Machine-learning estimates, not calculations

formula  functional  remark  work of separation W_sep [J m⁻²]
tantalum tetratelluride (100)/Ca3SnO(100)  ML-predicted r²SCAN+rVV10  this method failed a lab check: work of separation  0.96
dicobalt silicide (101)/rhodium(111)  ML-predicted r²SCAN+rVV10  -  5.05
rhodium(100)/silver aluminum selenide (110)  ML-predicted r²SCAN+rVV10  this method failed a lab check: work of separation  2.55
gold(111)/Pt2Ge(11-21)  ML-predicted r²SCAN+rVV10  -  2.22